The ML-estimated bandgap of LiH4BrO2 (space group P-1) is 6.0 eV.